Calculated results with some random noise added

baddeleyite-type HfO2, (Y_Hf + N_O) complex by approximate DFT-HSE06 → binding energy of the complex for N_O (q = -1) + Y_Hf (q = -1) ⇌ (N_O-Y_Hf) (q = -2) (isolated defects minus complex) -0.39 eV